formula	symmetry	case	method	remark	result
BaZnBr4	Cmc21	interstitial Br	ML-r2SCAN with HSE06 band edges	further charges may be stable	(0/−1) level relative to the valence band maximum 1.62 eV
Ca₃Pr₂UP₆	C2/m, monoclinic	-	ML-r2SCAN+rVV10	-	electron effective mass 8.9 m_0
KBaGaC6	P-3m1	-	ML-r²SCAN	-	orientation-averaged linear expansion coefficient α(300 K) 14.0 ppm/K
vanadium monoboride	Cmcm, orthorhombic	(010)-oriented surface	ML-r²SCAN	-	H adsorption energy (r2SCAN) -0.97 eV
Hf₄HgMo	R3c, rhombohedral	neutral missing Mo atom (V(Mo)), Mo-rich	ML-r²SCAN	-	energy of formation 2.34 eV
Li₂SrI₄	Cmmm, orthorhombic	(221)-oriented surface	ML-r2SCAN+rVV10	-	specific surface energy 0.23 J m-2
Zr5Si3 on diamond(111)	-	-	ML-r²SCAN	-	interface energy E_int 3.19 J m-2
cubic Ni(100)/tetragonal ZnP₂(001) interface	-	-	ML-r2SCAN+rVV10 with HSE06 band edges	this method failed a lab check	Schottky barrier height for electrons 0.95 eV